Task: estimate the ML model of a dielectric-dependent hybrid + SOC result for BaTi0.5Ge0.5O3/SrSnO3 on PrAlO3(001) (remark: this method failed a lab check).
Answer: electron barrier from the first layer into the second -0.41 eV

Q: What does ML-DFT-HSE06 give for Rb24La7TiTa16O48 (C2/m)?
A: The estimated band gap is 0.97 eV.

Q: What does ML-r2SCAN+U+rVV10 give for K4Dy8CrCu3O16 (Pbca)?
A: The shear modulus is 54 GPa.

Task: estimate the ML-DFT-r2SCAN result for the Al–Hf exchange defect in Hf3AlC4 (Pm-3m) (charge: 0).
Answer: energy to exchange two nearby atoms 1.07 eV

Q: What does ML-r2SCAN+rVV10 with HSE06 band edges give for BaO2H2 (011)/CdSnAs2 (110), coincidence cell 2?
A: The valence offset (film less substrate) is -2.63 eV.

Task: estimate the ML-DFT-r2SCAN result for Zr3Si on a-HfSiO4 (remark: a learned potential made the glass; this method failed a lab check).
Answer: effective work function 3.89 eV

Task: estimate the ML-DFT-HSE06 result for BiSc17Ir6O36 (P1).
Answer: electronic permittivity 4.78

Q: What does ML-DFT-HSE06 give for Rb3Pt2MnF9 (C2/m)?
A: The estimated band gap is 2.85 eV.